# A fitted model's guesses for known or invented materials (not calculations)

tetragonal zirconia(100) with a cubic ErMg(100) overlayer / ML-r²SCAN+rVV10 with HSE06 band edges (remark: this method failed a lab check; 4f levels left out) / Schottky barrier Φn 0.82 eV
cubic cesium tellurium chloride (111) with an orthorhombic dimolybdenum carbide (101) overlayer / ML-r²SCAN+rVV10 with HSE06 band edges (remark: this method failed a lab check) / Schottky barrier Φn 0.70 eV
hexagonal BaAgP(10-12) with a cubic praseodymium dihydride (110) overlayer / ML-r²SCAN+rVV10 with HSE06 band edges (remark: this method failed a lab check; 4f levels left out) / Schottky barrier Φn 0.16 eV
Fm-3m Pd(100) on P212121 Ag2SiO3(011) / ML-r²SCAN+rVV10 with HSE06 band edges (remark: this method failed a lab check) / Schottky barrier Φn 0.77 eV
I4/mcm CuAl2(110) on Fm-3m CaF2(111) / ML-r²SCAN+rVV10 with HSE06 band edges (remark: this method failed a lab check) / Schottky barrier Φn 2.59 eV
cubic gallium phosphide (100) with a hexagonal yttrium disilicide (10-10) overlayer, lattice match 2 / ML-r²SCAN+rVV10 with HSE06 band edges (remark: this method failed a lab check) / Schottky barrier Φn 1.43 eV
tetragonal barium calcium tungstate (110) with a hexagonal tantalum diboride (10-11) overlayer / ML-r²SCAN+rVV10 with HSE06 band edges (remark: this method failed a lab check) / Schottky barrier Φn 0.80 eV
cubic neodymium nitride (100) with a tungsten(110) (Im-3m) overlayer / ML-r²SCAN+rVV10 with HSE06 band edges (remark: this method failed a lab check; 4f levels left out) / Schottky barrier Φn -0.44 eV
orthorhombic strontium zinc oxide (001) with a hexagonal thulium(0001) overlayer / ML-r²SCAN+rVV10 with HSE06 band edges (remark: this method failed a lab check; 4f levels left out) / Schottky barrier Φn 0.35 eV
monoclinic InGa3N4(010) [wurtzite (11-20)] with a cubic platinum(111) overlayer / ML-r²SCAN+rVV10 with HSE06 band edges (remark: this method failed a lab check) / Schottky barrier Φn 0.72 eV
P-3m1 Sc2C(01-11) on P31c Si3N4(10-10) / ML-r²SCAN+rVV10 with HSE06 band edges (remark: this method failed a lab check) / Schottky barrier Φn 3.36 eV
I4/mmm HfH2(112) on P-3m1 HfSe2(0001) / ML-r²SCAN+rVV10 with HSE06 band edges (remark: this method failed a lab check) / Schottky barrier Φn 0.17 eV
Cmcm Nb2B3(010) on F-43m ZnS(110) / ML-r²SCAN+rVV10 with HSE06 band edges (remark: this method failed a lab check) / Schottky barrier Φn 1.31 eV
cubic silver phosphate (100) with a cubic scandium trialuminide (100) overlayer, lattice match 4 / ML-r²SCAN+rVV10 with HSE06 band edges (remark: this method failed a lab check) / Schottky barrier Φn 0.13 eV
P6/mmm LaZn5(10-10) on Pnma BeAl2O4(100) / ML-r²SCAN+rVV10 with HSE06 band edges (remark: this method failed a lab check) / Schottky barrier Φn 4.22 eV
P63/mmc Sm(0001) on R-3 MgPSe3(0001) / ML-r²SCAN+rVV10 with HSE06 band edges (remark: this method failed a lab check; 4f levels left out) / Schottky barrier Φn 1.34 eV